Surrogate-model predictions

According to ML-predicted r2SCAN+rVV10, an orthorhombic HfSi₂(010)/trigonal Ti₃O(101̄1) junction has a work per unit area to separate the interface into two free surfaces of 4.42 J/m2.
At the ML-predicted r2SCAN+rVV10 level, a hexagonal NiSb(101̄0)/trigonal Nd₂O₂Se(0001) junction (remark: this method failed a lab check: work of separation) shows a work per unit area to separate the interface into two free surfaces of 0.54 J/m2.
According to ML-predicted r2SCAN+rVV10, Pbam Ru5Si3(110) on Cmcm Pd3S(110) has a work per unit area to separate the interface into two free surfaces of 3.57 J/m2.
At the ML-predicted r2SCAN+rVV10 level, a cubic CoSi₂(111)/cubic Bi₂Ir₂O₇(111) junction shows a work per unit area to separate the interface into two free surfaces of 3.35 J/m2.
According to ML-predicted r2SCAN+rVV10, a rhombohedral KLaO₂(0001)/orthorhombic BaNb₂O₆(001) junction has a work per unit area to separate the interface into two free surfaces of 1.11 J/m2.
According to ML-predicted r2SCAN+rVV10, a cubic Cu(110)/hexagonal NbGe₂(101̄0) junction has a work per unit area to separate the interface into two free surfaces of 2.77 J/m2.
According to ML-predicted r2SCAN+rVV10, Fm-3m ThGe(100) on I-42d CdSnAs2(100) (remark: this method failed a lab check: work of separation) has a work per unit area to separate the interface into two free surfaces of 1.28 J/m2.
At the ML-predicted r2SCAN+rVV10 level, a cubic HoHg(111)/cubic GaSb(110) junction (remark: this method failed a lab check: work of separation) shows a work per unit area to separate the interface into two free surfaces of 1.87 J/m2.
According to ML-predicted r2SCAN+rVV10, an orthorhombic CaPtO₃(010)/rhombohedral YOF(0001) junction has a work per unit area to separate the interface into two free surfaces of 0.85 J/m2.
According to ML-predicted r2SCAN+rVV10, Cmcm TiSi2(010) on Pm-3m LaZn(110) has a work per unit area to separate the interface into two free surfaces of 2.67 J/m2.
According to ML-predicted r2SCAN+rVV10, the PdCoO₂(011̄2)/CuZn(110) interface (remark: this method has passed no lab check, and failed one on pairs that react) has a reversible work per unit area to separate the interface into two free surfaces of 2.24 J/m2.
At the ML-predicted r2SCAN+rVV10 level, a tetragonal Zr₂Si(101)/tetragonal SrAu₂O₄(112) junction (remark: this method failed a lab check: work of separation) shows a work per unit area to separate the interface into two free surfaces of 5.66 J/m2.
At the ML-predicted r2SCAN+rVV10 level, AgMg(110) on Ta2O5(111) (B-type pentoxide structure) (remark: this method failed a lab check: a work of adhesion's change between two substrates) shows a reversible work per unit area to separate the interface into two free surfaces of 1.14 J/m2.
According to ML-predicted r2SCAN+rVV10, a rhombohedral IrF₃(011̄2)/orthorhombic SrCaSi(001) junction has a work per unit area to separate the interface into two free surfaces of 2.9 J/m2.
At the ML-predicted r2SCAN+rVV10 level, C2/m As2Te3(001) on Fm-3m LiI(111) shows a work per unit area to separate the interface into two free surfaces of 0.33 J/m2.
At the ML-predicted r2SCAN+rVV10 level, a hexagonal V₂GaC(0001)/trigonal PbSb₂O₆(112̄0) junction (remark: this method failed a lab check: work of separation) shows a work per unit area to separate the interface into two free surfaces of 4.4 J/m2.
At the ML-predicted r2SCAN+rVV10 level, a cubic NdSe(100)/hexagonal MoSe₂(0001) junction (remark: this method failed a lab check: work of separation) shows a work per unit area to separate the interface into two free surfaces of 0.62 J/m2.
According to ML-predicted r2SCAN+rVV10, a cubic Pt(110)/cubic HfW₂(110) junction has a work per unit area to separate the interface into two free surfaces of 7.21 J/m2.
According to ML-predicted r2SCAN+rVV10, P-3m1 Co2AlSi2(0001) on P63/mmc Ti3SiC2(0001) has a work per unit area to separate the interface into two free surfaces of 4.33 J/m2.
At the ML-predicted r2SCAN+rVV10 level, a tetragonal WB(001)/orthorhombic LiC(101) junction (remark: this method failed a lab check: work of separation) shows a work per unit area to separate the interface into two free surfaces of 1.08 J/m2.
According to ML-predicted r2SCAN+rVV10, F-43m BP(111)B on Pm-3m CsHgF3(100) has a work per unit area to separate the interface into two free surfaces of 1.94 J/m2.
At the ML-predicted r2SCAN+rVV10 level, a monoclinic Nb₂Se₃(101̄)/tetragonal W₅Si₃(101) junction shows a work per unit area to separate the interface into two free surfaces of 1.62 J/m2.
According to ML-predicted r2SCAN+rVV10, a hexagonal LiO(0001)/tetragonal Si₃Ge(112) [diamond structure (110)] junction has a work per unit area to separate the interface into two free surfaces of 1.2 J/m2.
At the ML-predicted r2SCAN+rVV10 level, an orthorhombic ZrSi₂(021)/cubic Al(110) junction shows a work per unit area to separate the interface into two free surfaces of 2.08 J/m2.
According to ML-predicted r2SCAN+rVV10, P6/mmm NdGa2(10-11) on I41/amd Sn(100) has a work per unit area to separate the interface into two free surfaces of 1.63 J/m2.
At the ML-predicted r2SCAN+rVV10 level, an orthorhombic Ni₂Si(001)/cubic Bi₂Ru₂O₇(110) junction shows a work per unit area to separate the interface into two free surfaces of 3.26 J/m2.
According to ML-predicted r2SCAN+rVV10, an orthorhombic BeSiN₂(010)/rhombohedral AlF₃(112̄0) junction has a work per unit area to separate the interface into two free surfaces of 1.5 J/m2.
At the ML-predicted r2SCAN+rVV10 level, a hexagonal CaAgAs(101̄0)/hexagonal SrCuAs(0001) junction shows a work per unit area to separate the interface into two free surfaces of 1.7 J/m2.
At the ML-predicted r2SCAN+rVV10 level, a cubic ThO₂(111)/orthorhombic AgCuS(100) junction shows a work per unit area to separate the interface into two free surfaces of 0.66 J/m2.
According to ML-predicted r2SCAN+rVV10, a tetragonal YSi₂(103)/cubic Ta(100) junction has a work per unit area to separate the interface into two free surfaces of 3.87 J/m2.
According to ML-predicted r2SCAN+rVV10, a rhombohedral PtTe(0001)/orthorhombic ScGe(001) junction has a work per unit area to separate the interface into two free surfaces of 1.06 J/m2.
At the ML-predicted r2SCAN+rVV10 level, a hexagonal ThNi₂(101̄1)/tetragonal K₂PtCl₄(111) junction (remark: this method failed a lab check: work of separation) shows a work per unit area to separate the interface into two free surfaces of 1.82 J/m2.